Rough figures, taken from calculations and perturbed at random

With approximate DFT-HSE06, we obtain for the (S<sub>O</sub> + V<sub>O</sub>) complex in monoclinic hafnium(IV) oxide (remark: a level of S_O–v_O may be missing) a binding energy (positive if they attract) (S_O(-1) + v_O(-1) → S_O–v_O(-2)) of 0.62 eV.